ML-r2SCAN+U gives W₃Re₂O₁₆ in C2, no. 5 a ferromagnetic stabilization energy relative to the lowest competing magnetic order of -3 meV per magnetic atom.

ML-r2SCAN+U gives BiMn(BO₃)₂ in P1̄, no. 2 (at 300 K) a κph with boundary scattering for 100 nm grains of 3.25 W/m-K.

ML-r2SCAN predicts that BaHf4S8 in C2 has a product of resistivity and electron mean free path along the least favourable axis of 312 ×10⁻¹⁶ Ω m².

ML-r2SCAN gives Ba₂Zr₄SnGe₃ in P4̄m2, no. 115 an average imaginary part of the interband relative permittivity (800–2500 nm) of 18.6.

ML-r2SCAN+rVV10 shifted to the HSE06 gap gives Y₂Tl₄P₄S₃ in C2, no. 5 an estimated absorption edge offset above Eg of 0.541 eV.

ML-r2SCAN gives Cu₃(PO₄)₂(001) in P1̄, no. 2 an estimated surface bandgap Eg of 0.92 eV.

ML-r2SCAN gives Mg₂CdAl₃ in R3̄m, no. 166 a reflectivity at the dip of 77.3 %.

ML-r2SCAN gives SbTe3O8 in Ia-3 an absorptive part of the interband relative permittivity at 1 eV of 0.89.

ML-r2SCAN shifted to the HSE06 gap predicts that Ba₆PrNdZr₄O₁₇ in P1̄, no. 2 (remark: 4f levels left out) has an estimated absorption edge offset above Eg of 0.218 eV.

ML-r2SCAN+rVV10 gives MgZrSnO₄ in I4/mmm, no. 139 a hole DOS effective mass of 1.83 m_0.

ML-r2SCAN+rVV10 gives ScTl₂InCoS₅ in P1, no. 1 a cohesive energy per atom with spin-orbit coupling (SOC) of 3.93 eV per atom.

ML-r2SCAN shifted to the HSE06 gap with spin–orbit coupling predicts that K₃BiPr₂Se₆ in P2₁2₁2, no. 18 has an energy at which direct absorption first reaches 10 per micrometre of 2.50 eV.

ML-r2SCAN gives Y₃Sn₂In₄ in C2/m, no. 12 an elastic constant C66 of 34.5 GPa.

ML-r2SCAN+rVV10 predicts that NaGaSn₂Cl₆ in R3, no. 146 has a mean atomic volume of 28.3 Å³/atom.

ML-r2SCAN gives Sm₂SiO₄(CN₂) in I4/m, no. 87 a hole-polaron binding energy Eb of 280 meV.

ML-r2SCAN+rVV10 shifted to the HSE06 gap predicts that SrZrBr₆ in R3̄, no. 148 has a direct absorption coefficient at 589 nm of 0.0 per μm.